AlInCuO4 (#65), (021) surface; ML-r2SCAN meta-GGA; predicted surface bandgap Eg 0.58 eV
Sr2NbAl2InO9 (#2), (010) surface; ML-r2SCAN meta-GGA; predicted surface bandgap Eg 3.21 eV